# Values estimated by a neural network for possibly hypothetical materials (not first-principles results)

We ran ML-r2SCAN meta-GGA on Y₃MgIr₂PtZn₂ (space group No. 38) and found that its imaginary part of the dielectric constant due to interband transitions at 1.25 eV is 33.2. When InCoHgIr (space group No. 115) is calculated with ML-r2SCAN meta-GGA, the imaginary part of the dielectric constant due to interband transitions at 1.25 eV is 30.1.